# Predictions of a model fitted to DFT for real and hypothetical materials

orthorhombic LaCrB4 in Pbam, orthorhombic, pair of B_Cr and Cr_B antisite defects, charge: 0
functional: ML-DFT-r2SCAN
defect formation energy E_form of a closely spaced antisite pair: 4.3 eV

amorphous (K2O)0.392(ZnO)0.462(La2O3)0.146
functional: ML-DFT-r2SCAN
remark: a learned potential made the glass
static relative permittivity: 13

trigonal CeNiPuO6 in P-31c, trigonal
functional: ML-r²SCAN+U and HSE06
static dielectric constant ε0: 19

rhombohedral Mn2V2CdIn2Cl12 in R-3, rhombohedral
functional: ML-r²SCAN+U+rVV10
hole effective mass mh*: 14 mₑ

hexagonal zirconium in P63/mmc, hexagonal, dilute-limit Sn incorporation
functional: ML-DFT-r2SCAN
ΔH_sol (elemental solute reference): -1.3 eV

(211) antiperovskite tetracobalt nitride surface
functional: ML-DFT-r2SCAN
DFT-r2SCAN adsorption energy of atomic hydrogen: -0.8 eV

palladium(111)–1L zirconium trisulfide interface
functional: ML-r²SCAN+rVV10
unrelaxed work of adhesion: 1.8 J/m2

orthorhombic AgCd2AlS4 in Pmn21, orthorhombic
functional: ML-DFT-r2SCAN
ε_inf: 5.3

cubic Ca6Sb2ON in Fm-3m, cubic, V_O^0, oxygen chemical potential at its upper limit
functional: ML-DFT-r2SCAN
formation energy: 6.5 eV

monoclinic Ti6AlIn2Ag in Cm, monoclinic
functional: ML-DFT-r2SCAN
estimated VBM–CBM gap: 0.0 eV

amorphous As27Te22S51
functional: ML-DFT-r2SCAN
remark: a learned potential made the glass
static relative permittivity: 13

amorphous Mg48Si44La8 oxide
functional: ML-DFT-r2SCAN
remark: a learned potential made the glass
estimated bandgap with tail states: 4.3 eV

lanthanum monosulfide (100)/copper gallium sulfide (110) interface
functional: ML-r²SCAN+rVV10
remark: this method failed a lab check
W_sep: 1.2 J/m2

Im-3m Fe(100) on Fm-3m SrCl2(110)
functional: ML-r²SCAN+rVV10 with HSE06 band edges
remark: this method failed a lab check
Schottky barrier height for electrons: 2.0 eV

osmium diboride contact to 6H-SiC(000-1)
functional: ML-r²SCAN with HSE06 band edges
remark: this method failed a lab check
Schottky barrier height for electrons: 1.0 eV

hexagonal AuScS2 in P63/mmc, hexagonal, S_i, Δμ at the growth limit of lowest defect ΔHf
functional: ML-r²SCAN+rVV10 with HSE06 band edges
remark: further charges may be stable
formation energy (EF = Eg/2): 1.4 eV